Output of a DFT surrogate (not calculations):

Compound  Functional  Remark  Φ_Bn [eV]
Ru2Si/Ge(001) stack  ML-r2SCAN with HSE06 band edges  this method failed a lab check  0.62